formula & space group & functional & hydrostatic bulk modulus [GPa] \\
\hline
Zn2LaBa & Amm2, no. 38 & ML-DFT (r2SCAN) & 28 \\
HoNb2NiGeAu6 & C2/m, no. 12 & ML-DFT (r2SCAN) & 143 \\
CaIn2Ge2 & P-3m1 & ML-DFT (r2SCAN) & 51 \\
Al5ZnRu3 & Fdd2, no. 43 & ML-DFT (r2SCAN) & 178 \\
BeKCsF4 & P21/m, no. 11 & ML-DFT (r2SCAN) & 25 \\
Cr & Fm-3m & ML-DFT (r2SCAN) & 110 \\
PtAg2Y3 & P-3m1, no. 164 & ML-DFT (r2SCAN) & 88 \\
ZrYO3 & P21/c, no. 14 & ML-r2SCAN+U & 169 \\
Ag2Co(BO3)2 & C2/m & ML-r2SCAN+U & 106 \\
CoSiAs3O11 & R-3c & ML-DFT (r2SCAN) & 100 \\
PtIrO4 & P-6m2 & ML-DFT (r2SCAN) & 222 \\
Al3ErGe3 & R-3, no. 148 & ML-DFT (r2SCAN) & 69 \\
Sc2Ag2GeS6 & C2/m, no. 12 & ML-DFT (r2SCAN) & 34 \\
CuGe2 & Cmce, no. 64 & ML-DFT (r2SCAN) & 91 \\
Ga9Sc12Zr2Ge17 & P-31m, no. 162 & ML-DFT (r2SCAN) & 86 \\
Zn3InPt2Ba2 & P3m1, no. 156 & ML-DFT (r2SCAN) & 53 \\
SiPdCuAg & F-43m, no. 216 & ML-DFT (r2SCAN) & 151 \\
Cr3VNb12O32 & Pm, no. 6 & ML-DFT (r2SCAN) & 164 \\
WBaON2 & C2221, no. 20 & ML-DFT (r2SCAN) & 130 \\
Ti15Fe5Ni16PPd3 & R-3m, no. 166 & ML-DFT (r2SCAN) & 168 \\
Ta3AsSe & I4mm & ML-DFT (r2SCAN) & 97 \\
CoGa5P6O24 & R3, no. 146 & ML-r2SCAN+U & 137 \\
Ag9SnZn2 & P4/mmm, no. 123 & ML-DFT (r2SCAN) & 97 \\
Ni4Hf3Sc & Pmmm, no. 47 & ML-DFT (r2SCAN) & 144 \\
Mn2Ge3O8 & C2/m, no. 12 & ML-r2SCAN+U & 153 \\
Mg9V2O12 & C2/m & ML-r2SCAN+U & 169 \\
HfZnCu2S4 & I-42m, no. 121 & ML-r2SCAN+rVV10 & 80 \\
CrCuTe4 & C2/m, no. 12 & ML-r2SCAN+rVV10 & 37 \\
NbPtZr2 & P21/m, no. 11 & ML-DFT (r2SCAN) & 148 \\
ZnGaTa4 & P4/mcc, no. 124 & ML-DFT (r2SCAN) & 202 \\
Al4Cu3Si4 & Ibam, no. 72 & ML-DFT (r2SCAN) & 104 \\
Nb2Ca2S7 & Fd-3m, no. 227 & ML-DFT (r2SCAN) & 72 \\